These calculated values have been blurred a little, so none is exact

| Crystal | Space group | Case | Functional | Remark | Result |
|---|---|---|---|---|---|
| polar orthorhombic HfO2 | - | Zr on Hf's site next to Zr on Hf's site | approximate HSE06 | - | E_B (neutral) -0.01 eV |
| B1 MgO | - | complex of Na replacing a Mg atom and Na in place of one Mg atom | approximate HSE06 | - | binding energy in the neutral charge state 0.48 eV |
| α-quartz SiO2 | - | one S atom in place of a host O atom immediately neighbouring the K_i defect | approximate HSE06 | S_O–K_i(+1) is lower with its parts further apart | binding energy (positive if they attract) (Fermi level at mid-gap) -0.3 eV |
| alpha-GaN | - | Al on Ga's site next to a vacancy of Ga | approximate HSE06 | - | binding energy associated with Al_Ga(0) + v_Ga(-1) → Al_Ga–v_Ga(-1) 0.58 eV |
| monoclinic ZrO2 | P21/c | Cl on O's site next to a vacancy of Zr | approximate HSE06 | Cl_O–v_Zr(+1) can rearrange into a lower defect; the host may rearrange around Cl_O–v_Zr(+1); Cl_O–v_Zr can rearrange into a lower defect; the host may rearrange around v_Zr(0); v_Zr can rearrange into a lower defect | energy gain upon Cl_O(+1) + v_Zr(0) → Cl_O–v_Zr(+1) 1.96 eV |
| silicon | - | extra Li atom between lattice sites paired with the Zn_Si substitutional defect at nearest-neighbour distance | approximate HSE06 | - | Fermi-level-dependent binding energy at the conduction band's bottom 1.27 eV |
| InGaZnO4 | P2/m | first-neighbour pair formed by a vacancy left by a missing O atom and the Mg-on-Zn substitution, an ordered alloy | approximate HSE06 | - | complex binding energy, Mg_Zn(0) + v_O(0) → Mg_Zn–v_O(0) -0.69 eV |
| HfZrO4 | Pc | O monovacancy and a single Ta atom replacing Hf on neighbouring sites, an ordered alloy | approximate HSE06 | - | complex binding energy with E_F at mid-gap -0.09 eV |